About these data: all values are estimated by a machine-learned model of the named method and are neither calculated nor measured. Some random noise has been added.

The short answer is that the ML-hybrid DFT (HSE06) E_b (neutral defects, energy released on pairing) for Be on Si's site next to interstitial W in zinc-blende SiGe (F-43m, an ordered alloy) is about 2.1 eV.
ML-hybrid DFT (HSE06) predicts the binding energy E<sub>b</sub> for neutral defects (positive means attraction) for a pair made of the Fe interstitial and a substitutional Ba impurity at the Si site (Fe<sub>i</sub>–Ba<sub>Si</sub>) in zinc blende GeSi (chemically ordered alloy) to be 1.9 eV.
For Au(111) on baddeleyite-structured ZrO$_{2}$(001) with N at a coverage of 1/2 ML trapped beneath the film (remark: this method failed a lab check: a work of adhesion's change between two substrates), the relaxed work of separation (impurity left on the energetically preferred surface) at the ML-r2SCAN+rVV10 level of theory is 0.43 J m-2.
In the ML-DFT (r2SCAN) description of the NiAl(110)/N-terminated ε-TaN-structured TaN(11$\bar{2}$1) interface after the addition of Al impurities at 7.1e14 cm⁻² (remark: not checked against measurements), the relaxed work of separation (cost per unit area of detaching the film, with the impurity on the more favourable face) is 2.3 J m-2.
The ML-hybrid DFT (HSE06) number for the binding energy of the complex (neutral defects, energy cost of separating the pair) of a defect pair of a H interstitial and a Sb atom occupying an As lattice site (H_i–Sb_As) in CuAu-type In0.5Ga0.5As (atomically ordered alloy) is 0.1 eV.
Method: ML-hybrid DFT (HSE06); property: total cluster binding energy; structure: a monovacancy with one B and three Bi substituted in its first shell in diamond-cubic germanium (remark: all defects neutral); value: 5.0 eV.
With ML-DFT (r2SCAN), the work of adhesion (energy per area to part the interface into relaxed surfaces, leaving the impurity where the energy is lower) for the Li(110)-on-α-silicon nitride-structured Si$_{3}$N$_{4}$(0001) interface carrying 6.7e14 O atoms per square centimetre (remark: not checked against measurements) is about 2.0 J m-2.
If you need the trapping energy (energy released when the neutral cluster binds one more neutral interstitial) for the S interstitial attached to a vacancy decorated with one Se on adjacent substitutional sites in germanium, ML-hybrid DFT (HSE06) gives 3.3 eV.
ML-hybrid DFT (HSE06) | Hf on Si's site next to interstitial Ti in diamond cubic Si (Fd-3m) | binding energy (positive means attraction) for neutral defects | 0.9 eV
The interface segregation energy that ML-DFT (r2SCAN) assigns to the a-Zr$_{0.8}$Sc$_{0.2}$O$_{1.9}$/Ge(100) heterointerface hosting an interstitial F atom (remark: an idealized interface; a learned potential made the glass) is -1.36 eV.
ML-hybrid DFT (HSE06) | a Cd–Sb defect pair (CdSi–SbO) in alpha-quartz silica | binding energy (positive if they attract) (between neutral defects) | 5.91 eV
For reference, the ML-hybrid DFT (HSE06) binding energy (neutral defects, energy cost of separating the pair) for the Sb_{Al}-W_{i} complex in rhombohedral LaAlO3 (#167) is 0.8 eV.
